Approximate values from a learned model for possibly hypothetical materials (not simulated directly).

When orthorhombic BiTaO$_{4}$(010) grown on rhombohedral CuInO$_{2}$(01-12) is calculated with ML-r2SCAN+rVV10 (remark: this method failed a lab check), the work of separation per unit area is 0.69 J m⁻².

We ran ML-r2SCAN meta-GGA on the (03-1) surface of ThFe3H7Ir2 in P-1 and found that its vacuum work function is 4.11 eV.

When the interface between Bi(0001) and NaF(001) (rock salt type) is calculated with ML-r2SCAN+rVV10 (remark: this method failed a lab check), the interface separation energy is 0.19 J m⁻².

We ran ML-r2SCAN+rVV10 with HSE06 band edges on monolayer MoSSe (S side down) on VS2 (remark: this method failed a lab check) and found that its Φ$_{Bn}$ is 1.11 eV.

We ran ML-r2SCAN+U on a Ni$_{3}$ZrO$_{5}$(111) slab in P4/mmm, No. 123 and found that its surface energy per unit area is 1.21 J m⁻².

When NpCl$_{3}$ in Cmcm, No. 63 is calculated with ML-r2SCAN+rVV10, the m$_{h}$* is 15.4 m_e.

We ran ML-r2SCAN meta-GGA on the (10-14) surface of Li4BaP2 in R-3m (from the bulk band edges) and found that its VBM depth below vacuum is 3.19 eV.

When amorphous Hf67Si29Al4 oxynitride with 50% N is calculated with ML-r2SCAN with HSE06's shift (remark: a learned potential made the glass; this method failed a lab check), the estimated optical band gap E$_{g}$ from the Tauc plot is 3.62 eV.

We ran ML-r2SCAN meta-GGA on W$_{2}$TcO$_{6}$ in P-31m, No. 162 and found that its K$_{0}$ is 262 GPa.

We ran ML-r2SCAN+rVV10 on HgIn$_{4}$Ag$_{3}$ in P-3m1, No. 164 and found that its K$_{0}$ is 63 GPa.

When a neutral O vacancy (V$_\text{O}$) in Pd$_{2}$Mn$_{3}$O$_{8}$ in C2/m, No. 12 (O-rich limit) is calculated with ML-r2SCAN meta-GGA, the ΔE$_{f}$ is 2.36 eV.

We ran ML-r2SCAN+rVV10 on melt-quenched amorphous Al$_{0.5}$Ge$_{0.31}$Sn$_{0.11}$W$_{0.08}$O$_{1.83}$ (remark: a learned potential made the glass) and found that its ΔE$_{form}$ is -2.43 eV per atom.